Task: estimate the ML-r2SCAN with HSE06 band edges result for a nitrogen substitutional on oxygen in CdSb32O47 [#1] (remark: further charges may be stable).
Answer: trap depth Ec − Et (0/-1) 2.45 eV

Q: What does ML-r2SCAN+rVV10 give for HfI2Cl2 [P2/c]?
A: The predicted direct band gap is 2.74 eV.

Task: estimate the ML-r2SCAN result for NbNi4In [Cmcm].
Answer: Drude plasma energy (maximum over directions) 2.99 eV

Q: What does ML-r2SCAN give for BaGa2Ag2Pd6Au11 [P2/m]?
A: The imaginary part of the interband dielectric function at 0.75 eV is 48.3.

Task: estimate the ML-r2SCAN result for La2Rh4Bi3 [Cmce].
Answer: transverse elastic wave velocity vt 1.63 km s⁻¹

Task: estimate the ML-r2SCAN+U result for FrMo(SO4)2 [#82] (at 300 K).
Answer: median phonon group velocity (heat-carrying modes) 1.84 km s⁻¹

Task: estimate the ML-r2SCAN result for LaNiAlGa [#87].
Answer: imaginary part of the interband dielectric function at 3 eV 13.0

Task: estimate the ML-r2SCAN result for TaCo2Al [#62].
Answer: modulus of the electron spin polarization P(EF) 7.3 %